Surrogate-model predictions

P-3m1 Ag2BaS2(10-11) on P-3m1 SrZn2As2(10-11)
functional: ML-predicted r2SCAN+rVV10
work of separation W_sep: 0.97 J m⁻²

CuPd(110) on ScN(001) (rock salt structure)
functional: ML-predicted r2SCAN+rVV10
remark: this method failed its lab check
work of separation W_sep: 1.78 J m⁻²

tetragonal GeO2(100)/cubic BaO(100)
functional: ML-predicted r2SCAN+rVV10
work of separation W_sep: 0.53 J m⁻²

Pb(111) on a Sr-terminated SrMoO3(001) substrate
functional: ML-predicted r2SCAN+rVV10
remark: this method has passed no lab check, and failed one on pairs that react
work of separation W_sep: 0.73 J m⁻²

cubic ZrOS(100)/cubic AlP(111)A
functional: ML-predicted r2SCAN+rVV10
work of separation W_sep: 1.74 J m⁻²

tetragonal Ga2AsP(100) [zincblende (110)]/monoclinic Sc2Si2O7(010)
functional: ML-predicted r2SCAN+rVV10
work of separation W_sep: 0.5 J m⁻²

pyrochlore Bi2Ru2O7(111)/cubic Fe(111)
functional: ML-predicted r2SCAN+rVV10
work of separation W_sep: 2.75 J m⁻²

hexagonal Sr(10-10)/bcc Cr(100)
functional: ML-predicted r2SCAN+rVV10
work of separation W_sep: 1.45 J m⁻²

Pm-3m ThRh3(111) on Cmcm NiB(010)
functional: ML-predicted r2SCAN+rVV10
work of separation W_sep: 3.34 J m⁻²

Fd-3m MgAl2O4(111) on Pnma SrCO3(001)
functional: ML-predicted r2SCAN+rVV10
work of separation W_sep: 2.05 J m⁻²

P63/mmc TiSe(10-10) on P42/mnm MgF2(100)
functional: ML-predicted r2SCAN+rVV10
remark: this method failed a lab check: work of separation
work of separation W_sep: 0.2 J m⁻²

hexagonal Co(10-10)/orthorhombic Si2N2O(110)
functional: ML-predicted r2SCAN+rVV10
remark: this method failed a lab check: work of separation
work of separation W_sep: 1.91 J m⁻²

rhombohedral KErTe2(0001)/fluorite CaF2(111)
functional: ML-predicted r2SCAN+rVV10
work of separation W_sep: 0.21 J m⁻²

cubic Fe(100)/tetragonal LaCuOS(001)
functional: ML-predicted r2SCAN+rVV10
remark: this method failed a lab check: work of separation
work of separation W_sep: 2.25 J m⁻²

tetragonal TaO2(100)/cubic YMg(110)
functional: ML-predicted r2SCAN+rVV10
work of separation W_sep: 1.76 J m⁻²

cubic YPd3(100)/hexagonal CaP(10-10)
functional: ML-predicted r2SCAN+rVV10
remark: this method failed a lab check: work of separation
work of separation W_sep: 2.45 J m⁻²

I4/mmm In(110) on Im-3m Mo(110)
functional: ML-predicted r2SCAN+rVV10
work of separation W_sep: 2.81 J m⁻²

spinel ZnRh2O4(100)/cubic HfPdSn(110)
functional: ML-predicted r2SCAN+rVV10
work of separation W_sep: 3.36 J m⁻²

Sn(100) on V-ended V3Si(001) (A15 structure)
functional: ML-predicted r2SCAN+rVV10
remark: this method has passed no lab check, and failed one on pairs that react
work of separation W_sep: 2.66 J m⁻²

fcc Ni(110)/A15 Nb3Te(111)
functional: ML-predicted r2SCAN+rVV10
work of separation W_sep: 4.17 J m⁻²

Zn(0001) on a La2SiO5(−101) substrate
functional: ML-predicted r2SCAN+rVV10
remark: this method failed a lab check: a work of adhesion's change between two substrates
work of separation W_sep: 0.69 J m⁻²

monoclinic MoO2(100)/cubic LaH2(110)
functional: ML-predicted r2SCAN+rVV10
work of separation W_sep: 1.77 J m⁻²

cubic ThN(111)/orthorhombic BaZnOS(010)
functional: ML-predicted r2SCAN+rVV10
remark: this method failed a lab check: work of separation
work of separation W_sep: 1.05 J m⁻²

P3121 AlAsO4(01-12) on Fm-3m CaO(100)
functional: ML-predicted r2SCAN+rVV10
work of separation W_sep: 1.3 J m⁻²